Surrogate-model predictions

ML-predicted r²SCAN+rVV10 gives La(111) on Ti5Si3(10−10) (Mn5Si3 structure) (remark: this method has passed no lab check, and failed one on pairs that react) a work of separation of 2.7 J/m².
ML-predicted r²SCAN+rVV10 predicts that Fd-3m MgAl2O4(110) on Pm-3m SrZrO3(110) has a work of separation of 2.89 J/m².
ML-predicted r²SCAN+rVV10 gives a RuAl(110) coating on Si-terminated W<sub>5</sub>Si<sub>3</sub>(110) (remark: this method has passed no lab check, and failed one on pairs that react) a work of separation of 3.93 J/m².
ML-predicted r²SCAN+rVV10 predicts that the Pm-3m TaIr<sub>3</sub>(111)/Pm-3m NbIr<sub>3</sub>(100) interface has a work of separation of 5.81 J/m².
ML-predicted r²SCAN+rVV10 gives the R-3c AlF<sub>3</sub>(10-14)/Pn-3m SiC<sub>2</sub>N<sub>4</sub>(110) interface a work of separation of 0.82 J/m².
ML-predicted r²SCAN+rVV10 gives the Pm-3m TmTl(100)/Fm-3m ZrB<sub>12</sub>(100) interface a work of separation of 3.76 J/m².
ML-predicted r²SCAN+rVV10 gives the Fm-3m PtIn<sub>2</sub>(110)/R-3m NaRhO<sub>2</sub>(10-14) interface (remark: this method failed a lab check: work of separation) a work of separation of 1.53 J/m².
ML-predicted r²SCAN+rVV10 predicts that the Pm-3m MgAu(100)/P4/mbm Ta<sub>3</sub>B<sub>2</sub>(111) interface has a work of separation of 3.1 J/m².
ML-predicted r²SCAN+rVV10 predicts that an Al(111) coating on Sr-terminated SrZrO<sub>3</sub>(101) (remark: this method failed a lab check: a work of adhesion's change between two substrates) has a work of separation of 1.18 J/m².
ML-predicted r²SCAN+rVV10 gives the P-42<sub>1</sub>c Pd<sub>4</sub>Se(100)/Pm-3n Nb<sub>3</sub>Pt(110) interface a work of separation of 4.89 J/m².
ML-predicted r²SCAN+rVV10 gives the Fm-3m Ir(110)/Pmmn Cu<sub>3</sub>Sn(100) interface a work of separation of 3.92 J/m².
ML-predicted r²SCAN+rVV10 gives the Pm-3m Ti<sub>3</sub>AlN(110)/P6<sub>3</sub>/mcm Zr<sub>5</sub>Al<sub>3</sub>C(10-11) interface a work of separation of 3.73 J/m².
ML-predicted r²SCAN+rVV10 gives a Sb(0001) coating on ScN(001) (remark: this method failed its lab check) a work of separation of 0.53 J/m².
ML-predicted r²SCAN+rVV10 gives the I4<sub>1</sub>/amd WB(001)/P4mm BaTiO<sub>3</sub>(100) interface (remark: this method failed a lab check: work of separation) a work of separation of 1.66 J/m².
ML-predicted r²SCAN+rVV10 predicts that the P6<sub>3</sub>/mmc C(0001)/F-43m InP(111)A interface (remark: this method failed a lab check: work of separation) has a work of separation of 0.34 J/m².
ML-predicted r²SCAN+rVV10 gives a Na(110) coating on Si-terminated La<sub>2</sub>SiO<sub>5</sub>(010) (remark: this method failed a lab check: a work of adhesion's change between two substrates) a work of separation of 0.62 J/m².